Machine-learning estimates, not calculations

film of hexagonal Co (0001) on tetragonal PbTiO$_{3}$ (100) | ML-r2SCAN+rVV10 (remark: this method failed a lab check: work of separation) | work of separation: 1.52 J m⁻²
P21/m NbSe3(001) on R3m InSe(0001) | ML-r2SCAN+rVV10 (remark: this method failed a lab check: work of separation) | work of separation: 0.26 J m⁻²